Estimated by a model fitted to DFT

crystal, space group, system, functional, remark, result
β-Ga2O3, C2/m, lanthanum at a gallium site next to a gallium vacancy, estimated HSE06, shallow levels aren't counted, ε(+1/0) referenced to the valence band edge 1.3 eV
θ-Al2O3, -, V_O-Mn_i pair, ML-predicted HSE06, -, fixed-charge binding energy (q = -1) 1.39 eV
"Hf0.5Zr0.5O2 in hafnia's polar orthorhombic form, with Hf and Zr in alternate (001) planes", -, complex of Hf in place of one O atom and a Zr vacancy, ML-predicted HSE06, -, binding energy (positive if they attract) (Hf_O(+2) + v_Zr(-4) → Hf_O–v_Zr(-2)) 3.99 eV
monoclinic HfO2, P21/c, I_O-V_Hf complex, surrogate HSE06, -, stabilization energy of the pair in I_O(+1) + v_Hf(-2) → I_O–v_Hf(-1) 5.21 eV
4H-SiC, -, first-neighbour pair formed by Se on the C sublattice and the C vacancy, ML-HSE06, -, binding energy (positive if they attract) (Fermi level at the conduction band's bottom) 2.13 eV
2H-WSe2, -, nearest-neighbour pair of one In atom in place of a host W atom and a single Mg atom replacing W, surrogate HSE06, shallow levels aren't counted, location of ε(-2/-3) above the valence band edge 1.16 eV
zinc-blende InP, F-43m, Al on In's site next to Ga on P's site, surrogate HSE06, -, binding energy (positive if they attract) (Al_In(0) + Ga_P(0) → Al_In–Ga_P(0)) 0.22 eV
zinc-blende GaAs, F-43m, single N atom replacing As paired with interstitial Co at nearest-neighbour distance, surrogate HSE06, shallow levels aren't counted, CBM-referenced depth of ε(+1/-1) 0.04 eV
wurtzite AlN, P63mc, As on N's site next to P on N's site, ML-predicted HSE06, -, complex binding energy for total charge +3 0.96 eV
zircon-type ZrSiO4, -, Cu at an interstitial site paired with vanadium at an interstitial site, ML-estimated HSE06, -, pair binding energy (positive means attraction) for neutral pair from neutral constituents 1.56 eV
low quartz (SiO2), -, F at a site normally held by O with the Na interstitial as its nearest neighbour, surrogate HSE06, shallow levels aren't counted, thermodynamic charge transition level (0/-2) from the valence band 7.59 eV
diamond, -, Be_C-Be_C complex, surrogate HSE06, -, fixed-charge binding energy (q = -3) -1.48 eV
wurtzite GaN, -, Sc on Ga's site next to interstitial Cr, estimated HSE06, shallow levels aren't counted, ε(+2/+1) above the valence band maximum 1.65 eV
diamond-cubic Ge, Fd-3m, As on Ge's site next to Te on Ge's site, ML-HSE06, -, charge-neutral pair binding energy 0.29 eV
silicon, -, nearest-neighbour configuration of the As-on-Si substitution and B substituting for Si, ML-predicted HSE06, -, binding energy for E_F pinned at the valence band's top 0.37 eV
HfSiO4, I41/amd, La on Hf's site next to Zn on Hf's site, surrogate HSE06, shallow levels aren't counted, transition level for +1/0 relative to the VBM 0.3 eV
monoclinic ZrO2, -, Re at a site normally held by Zr directly beside a single Ta atom replacing Zr, ML-HSE06, -, neutral-state association energy 0.21 eV
Si2N2O, Cmc21, substitutional Be on the Si sublattice paired with a V_O vacancy, estimated HSE06, -, binding energy of the neutral pair 4.29 eV
zinc-blende BAs, -, As_B-Na_B pair, ML-estimated HSE06, shallow levels aren't counted, location of ε(0/-1) above the valence band edge 1.6 eV
hexagonal La2O3, P-3m1, "complex of a P_O substitution and an extra, interstitial Co atom", ML-estimated HSE06, shallow levels aren't counted, ε(+3/+2) referenced to the valence band edge 2.25 eV
bixbyite In2O3, -, Ta atom at an interstitial site in the +2 charge state, surrogate HSE06, -, migration enthalpy 1.74 eV
zinc-blende AlAs, -, Sc_Al substitutional defect and the S_As substitutional defect side by side, ML-predicted HSE06, -, binding energy when E_F lies at mid-gap 0.32 eV
cubic Y2O3, Ia-3, nearest-neighbour configuration of N on the O sublattice and Ba on the Y sublattice, ML-predicted HSE06, shallow levels aren't counted, distance of the +3/+1 level below the conduction band 4.04 eV
WS2, P63/mmc, "interstitial Si atoms, q = +2, bulk 2H", ML-estimated r2SCAN, -, energy barrier for diffusion (excluding formation) 1.15 eV